Estimated by a model fitted to DFT

Compound & Method & Remark & Work of separation [J/m²] \\
\hline
Pm-3m NbRh3(111) on P42/mnm Ti2N(210) & surrogate r²SCAN+rVV10 & - & 4.43 \\
orthorhombic TiSi(001)/orthorhombic RuB₂(100) junction & surrogate r²SCAN+rVV10 & - & 3.11 \\
hexagonal Cd(0001)/tetragonal Hf₃Si₂(100) junction & surrogate r²SCAN+rVV10 & - & 2.16 \\
cubic Laves phase YNi₂(111)/cubic ScNiBi(110) junction & surrogate r²SCAN+rVV10 & this method failed a lab check: work of separation & 2.57 \\
trigonal MgO₂H₂(0001)/orthorhombic KCuO₂(110) junction & surrogate r²SCAN+rVV10 & - & 0.51 \\
P63/mmc TiSe(10-10) on P42/mnm MoO2(001) & surrogate r²SCAN+rVV10 & - & 1.77 \\
Fm-3m ZrC(100) on Pm-3m LiTl(100) & surrogate r²SCAN+rVV10 & - & 1.94 \\
cubic PbSe(111)/hexagonal WSe₂(0001) junction & surrogate r²SCAN+rVV10 & - & 0.28 \\
trigonal CaMg₂As₂(10-11)/cubic CdS(100) junction & surrogate r²SCAN+rVV10 & - & 0.9 \\
orthorhombic YGe(010)/tetragonal Y₂BiO₂(001) junction & surrogate r²SCAN+rVV10 & - & 2.07 \\
L12 TmIn₃(100)/trigonal Ta₂C(10-10) junction & surrogate r²SCAN+rVV10 & - & 3.71 \\
cubic ScPd₃(100)/orthorhombic Pd₇Se₄(010) junction & surrogate r²SCAN+rVV10 & - & 3.02 \\
cubic Laves phase MgCu₂(110)/cubic LaNi₂(110) junction & surrogate r²SCAN+rVV10 & - & 3.16 \\
F-43m ZnTe(110) on R-3m KYS2(10-14) & surrogate r²SCAN+rVV10 & - & 0.42 \\
tetragonal FePt(100)/H-phase Ti₂AlN(0001) junction & surrogate r²SCAN+rVV10 & - & 4.96 \\
Ce(001) in contact with In₂O₃(11−20) (corundum type) & surrogate r²SCAN+rVV10 & this method failed a lab check: a work of adhesion's change between two substrates & 3.78 \\
tetragonal Co₂B(101)/cubic NiAl(110) junction & surrogate r²SCAN+rVV10 & - & 4.06 \\
P-4m2 HgCdTe2(001) [zincblende (100)] on Pn-3m Ag2O(100) & surrogate r²SCAN+rVV10 & - & 1.13 \\
tetragonal NbP(103)/monoclinic As₂Te₃(001) junction & surrogate r²SCAN+rVV10 & this method failed a lab check: work of separation & 0.81 \\
Cu3Au-type HfIr₃(110)/cubic LaMg(100) junction & surrogate r²SCAN+rVV10 & - & 4.1 \\
P63/mmc Tb(0001) on P63/mmc Ti2AlN(0001) & surrogate r²SCAN+rVV10 & - & 3.14 \\
orthorhombic TaNi₃(010)/cubic CoSi(100) junction & surrogate r²SCAN+rVV10 & - & 4.87 \\
cubic TiN(100)/cubic HfC(100) junction & surrogate r²SCAN+rVV10 & - & 1.38 \\
α-Al(111)/half-Heusler ZrCoBi(110) junction & surrogate r²SCAN+rVV10 & this method failed a lab check: work of separation & 2.08 \\
tetragonal TaO₂(100)/trigonal MgBe₂N₂(0001) junction & surrogate r²SCAN+rVV10 & this method failed a lab check: work of separation & 0.91 \\
monoclinic Co₂Al₉(101)/tetragonal TiH₂(101) junction & surrogate r²SCAN+rVV10 & - & 2.35 \\
hexagonal PdTe(10-10)/hexagonal NbN(10-10) junction & surrogate r²SCAN+rVV10 & - & 0.53 \\
hexagonal MoP(10-10)/cubic SrTiO₃(100) junction & surrogate r²SCAN+rVV10 & this method failed a lab check: work of separation & 1.12 \\
α-Th(110)/pyrochlore Gd₂Sn₂O₇(110) junction & surrogate r²SCAN+rVV10 & this method failed a lab check: work of separation & 4.01 \\
trigonal Zr₅Te₆(11-20)/β-CdUO₄(010) junction & surrogate r²SCAN+rVV10 & this method failed a lab check: work of separation & 1.91 \\
I-42d CuInTe2(103) on F-43m BP(110) & surrogate r²SCAN+rVV10 & - & 0.87 \\
Al(001) in contact with Ti-ended 211 MAX-type Ti₂AlN(0001) & surrogate r²SCAN+rVV10 & this method has passed no lab check, and failed one on pairs that react & 4.11 \\